Output of a DFT surrogate (not calculations):

With ML-DFT (r2SCAN), we obtain for MgMn3Ru4 (Pmmm) a compressional wave velocity of 5.91 km s⁻¹.
With ML-r2SCAN+U, we obtain for Na3CoC12N6 (I4/mmm) a compressional wave velocity of 5.34 km s⁻¹.
With ML-r2SCAN+rVV10, we obtain for Sr8HfSe2S8 (Pnma) a compressional wave velocity of 4.78 km s⁻¹.
Calculations on Ac2LaTiGe4 (P4332) with ML-DFT (r2SCAN) yield a compressional wave velocity of 4.03 km s⁻¹.
Calculations on V6Cr2In2O19 (C2/m) with ML-r2SCAN+U yield a compressional wave velocity of 6.90 km s⁻¹.
Calculations on CaYZnAl (P4mm) with ML-DFT (r2SCAN) yield a compressional wave velocity of 4.99 km s⁻¹.
Calculations on Mo8Zn7 (P4332) with ML-DFT (r2SCAN) yield a compressional wave velocity of 5.96 km s⁻¹.
Calculations on La2Sc3Au (Pmm2) with ML-DFT (r2SCAN) yield a compressional wave velocity of 3.63 km s⁻¹.
Calculations on Ac6RhGe2P14 (Pnn2) with ML-DFT (r2SCAN) yield a compressional wave velocity of 4.51 km s⁻¹.
With ML-DFT (r2SCAN), we obtain for Ga2Hf2Sb (P4/mbm) a compressional wave velocity of 4.13 km s⁻¹.
With ML-DFT (r2SCAN), we obtain for HfMnGa2 (I4mm) a compressional wave velocity of 4.51 km s⁻¹.
Calculations on Hf3Zn4Ga2Pd3 (F-43m) with ML-DFT (r2SCAN) yield a compressional wave velocity of 4.26 km s⁻¹.
With ML-DFT (r2SCAN), we obtain for PrAl3(CoO3)4 (C2/c) a compressional wave velocity of 8.55 km s⁻¹.
Calculations on SrPd2Nb3 (P6/mmm) with ML-DFT (r2SCAN) yield a compressional wave velocity of 4.77 km s⁻¹.
With ML-DFT (r2SCAN), we obtain for Ca3Y3NiSn6Rh (C2/m) a compressional wave velocity of 4.30 km s⁻¹.
With ML-DFT (r2SCAN), we obtain for YNiCu2Zn (Imm2) a compressional wave velocity of 4.50 km s⁻¹.